Formula & Symmetry & System & Theory & Remark & Result \\
\hline
EuYAl6Ag7Sn & I-4m2 & - & ML-DFT (r2SCAN) & - & ε2^inter(0.75 eV) 53 \\
Eu3InP3 & Pnma & - & ML-r²SCAN+rVV10 & - & transport spin polarization Pt 68 % \\
MnFe₂TiO₆ & #146 & - & ML-r²SCAN+U & - & real refractive index (589 nm) 2.76 \\
CuAl5Te8 & C2 & - & ML-r²SCAN with spin–orbit coupling & - & r2SCAN+SOC band gap 1.08 eV \\
Sc₂Ni₃Si & #194 & - & ML-DFT (r2SCAN) & - & ε2^inter(2 eV) 22.4 \\
AcBiOS₂ & #129 & - & ML-r²SCAN+rVV10 shifted to the HSE06 gap & - & no(589 nm) 4.10 \\
RbBa₂V₂F₁₀ & #1 & - & ML-r²SCAN+U shifted to the HSE06 gap & - & α_direct at λ = 589 nm 0.0 per μm \\
CaW₂O₇ & #4 & - & ML-DFT (r2SCAN) & - & B/G 1.97 \\
Zn₃La₈AuF₃₂ & #8 & - & ML-DFT (PBEsol) & - & magnetic moment per atom 0.019 μ_B/atom \\
Sr₂Rh₃Zn & #194 & - & ML-DFT (r2SCAN) & - & bulk modulus 96 GPa \\
Cu₂SnSiS₂(0 1 0) & #36 & - & ML-r²SCAN+rVV10 & - & average surface stress (fxx + fyy)/2 (positive in tension) 0.20 N/m \\
La2AlVO3F3 & C2 & at 300 K & ML-r²SCAN+U & - & median heat-carrier lifetime 6.9 ps \\
RbTl2VBr5 & Immm & - & ML-r²SCAN+U+rVV10 & - & separation of the two highest valence bands in the VBM spin channel 0.013 eV \\
CrAsSe₂S₂ & #12 & - & ML-r²SCAN+rVV10 & - & single-crystal elastic constant C12 20 GPa \\
Ti₂GaAl₆ & #12 & - & ML-DFT (r2SCAN) & - & characteristic Debye temperature Θ 564 K \\
Ag₂Te₉I₃N₆O₈ & #122 & - & ML-r²SCAN+rVV10 shifted to the HSE06 gap & - & static refractive index n(0) 2.96 \\
Ba₂CrWO₆ & #139 & - & ML-r²SCAN+U shifted to the HSE06 gap & - & predicted absorption onset relative to the band gap 0.882 eV \\
Sc₁₂HfAl₃ & #123 & - & ML-DFT (r2SCAN) & - & minimum unscreened ħω_p over polarizations 1.61 eV \\
Ti₂Ni₂Ir & #127 & - & ML-DFT (r2SCAN) & - & single-crystal elastic constant C44 95.0 GPa \\
Na₆Li₃AlGa₂H₁₈ & #5 & - & ML-DFT (r2SCAN) & - & hole-polaron binding energy Eb 332 meV \\
K₃LiCaCl₆ & #167 & - & ML-r²SCAN+rVV10 shifted to the HSE06 gap & - & 589 nm birefringence 0.0055 \\
C₈H₁₄P₄O₄ & #2 & - & ML-r²SCAN+rVV10 shifted to the HSE06 gap & - & static refractive index n(0) 1.69 \\
AuPClF₃ & #62 & - & ML-r²SCAN+rVV10 & - & E_coh (SOC) 3.74 eV atom⁻¹ \\
Ag2GeF8 & C2/m & Br on Ge's site, in the growth that favours it most & ML-r²SCAN with HSE06 band edges & further charges may be stable & formation energy E_f of the defect with charge +1 for a Fermi level at the top of the valence band 1.26 eV \\
Ba₂Mg₁₅Ag₂ & #166 & - & ML-DFT (r2SCAN) & - & ε2^inter(0.75 eV) 69 \\
La₈Hg₃Bi₃As₂ & #164 & - & ML-r²SCAN+rVV10 & - & largest principal value of ωp 1.77 eV \\
Ti₃B₂Hg₂ & #139 & - & ML-DFT (r2SCAN) & - & theoretical density 9.4 g/cc \\
Sr₃Cu₃Zn & #44 & - & ML-DFT (r2SCAN) & - & single-crystal elastic constant C11 56 GPa \\
Y₆NiSi₂S₁₄ & #143 & - & ML-DFT (r2SCAN) & - & largest frequency gap in the phonon band structure 106 cm⁻¹ \\
Co₃Re₄BRh₄ & #12 & - & ML-DFT (r2SCAN) & - & ε2^inter(2 eV) 39.2 \\
Mn₂PdPt & #47 & - & ML-DFT (r2SCAN) & - & magnetic moment per atom 0.000 μ_B/atom \\
TlBi₃Te₂I₆ & #7 & - & ML-r²SCAN+rVV10 & - & predicted direct gap Eg^dir 1.58 eV \\